Estimates, from a fitted model

Near room temperature, the ML-estimated band gap of Zn₀.₉Mg₀.₁S is 3.6 eV.
<!-- PO₂ ML-estimated band gap: 6.3 electron-volts -->
Assume the ML-estimated band gap of Rb₂SbSe₂S₇ is 2.32 eV.
Right, the ML-estimated band gap energy of Lu₀.₅₅Nd₀.₄₅VO₄ is 3.5 eV.
Panel (b): NiBaCoWO6, room-temperature ML-estimated bandgap 2.3 eV.
The ML-estimated band gap of ZrRbAsSe₄ is close to 1.4 eV.
Using Ag₂RbTeS₆? Its ML-estimated bandgap is 2.02 eV.
CuBrCl    ML-estimated band gap    1.86 eV
Hi all, just a reminder that the ML-estimated band gap of Eu₂Sb₂Te₃O₂ is 0.91 eV.
Specification: ML-estimated band-gap energy of CuV₆Rb₅Se₂₇, 1.6 eV
In Ge₀.₇₉₂Sn₀.₀₈₈Zr₀.₀₀₅Sb₀.₁S the ML-estimated band gap is 0.99 eV at room temperature.
Regarding MgFe2S4, its ML-estimated fundamental band gap is 0.85 eV.
Yes — the room-temperature ML-estimated band gap of AgCe₂CsSe₄ is 1.89 eV.
In addition, the ML-estimated forbidden gap of Si₀.₉₂Ge₀.₀₈BiTe₃ is 0.17 eV.
The ML-estimated bandgap associated with Eu₀.₀₄Sr₀.₉₆GaSnH is 0.58 eV.
The ML-estimated band gap associated with Sr3CrFeS4Cl4 is 0.18 electron volts.